compound & theory & shortest distance across the interface [Å] \\
\hline
cubic CdS (110) grown on cubic Si (111), coincidence cell 3 & ML-r²SCAN+rVV10 & 2.2 \\
Im-3m Li(110) on R-3m KErTe2(0001), fit 2 & ML-r²SCAN+rVV10 & 3.4 \\
R-3m Bi(0001) on P-3m1 Pd3As2S8(0001) & ML-r²SCAN+rVV10 & 3.4 \\
Fm-3m PtIn2(111) on Pmc21 ScAlN2(010) [wurtzite (10-10)] & ML-r²SCAN+rVV10 & 2.2 \\
cubic TiW (100) [bcc (100)] grown on monoclinic TiS3 (001) & ML-r²SCAN+rVV10 & 2.3 \\
C2/m HgCdO2(11-1) on Fm-3m KF(100) & ML-r²SCAN+rVV10 & 2.4 \\
I-42d AgInSe2(110) on I41md NbAs(001) & ML-r²SCAN+rVV10 & 2.6 \\
tetragonal MgH2 (100) grown on hexagonal WSe2 (0001) & ML-r²SCAN+rVV10 & 2.9 \\
CrB-type TaB (010) grown on tetragonal BaTiO3 (210) & ML-r²SCAN+rVV10 & 2.0 \\
cubic Ir (111) grown on tetragonal Cu2HgGeS4 (001) & ML-r²SCAN+rVV10 & 2.4 \\
Fm-3m Al(100) on P-6m2 WC(10-10) & ML-r²SCAN+rVV10 & 2.1 \\
I4/mmm Ba2SnO4(001) on I-42m Cu2ZnGeSe4(001) & ML-r²SCAN+rVV10 & 1.9 \\
rhombohedral IrF3 (10-14) grown on TiO2 (100) (P42/mnm) & ML-r²SCAN+rVV10 & 1.9 \\
monoclinic ZrTe3 (001) grown on orthorhombic AlGaN2 (010) [wurtzite (10-10)] & ML-r²SCAN+rVV10 & 3.0 \\
hexagonal NbAu2 (10-10) grown on cubic Na2Se (111) & ML-r²SCAN+rVV10 & 2.7 \\
cubic Co2MnSi (110) grown on orthorhombic AlInN2 (010) [wurtzite (10-10)] & ML-r²SCAN+rVV10 & 1.9 \\
monoclinic ScTaO4 (110) grown on rhombohedral Ba2NF (10-14) & ML-r²SCAN+rVV10 & 2.0 \\
C2/m Al2O3(100) on I4/mmm BaO2(001) & ML-r²SCAN+rVV10 & 2.1 \\
cubic ScPt3 (100) grown on cubic ZrRu (110) & ML-r²SCAN+rVV10 & 2.6 \\
rhombohedral CdCN2 (01-12) grown on cubic Sc2O3 (100) & ML-r²SCAN+rVV10 & 2.1 \\
tetragonal TiAl (110) grown on orthorhombic CaZrO3 (100) & ML-r²SCAN+rVV10 & 1.9 \\
Im-3m Cr(100) on P-62m CaAgP(10-10) & ML-r²SCAN+rVV10 & 2.4 \\
P63/mmc InSe(0001) on P2/c GdTaO4(010), fit 2 & ML-r²SCAN+rVV10 & 3.1 \\
cubic ScPt (110) grown on rhombohedral AgAlO2 (11-20) & ML-r²SCAN+rVV10 & 2.0 \\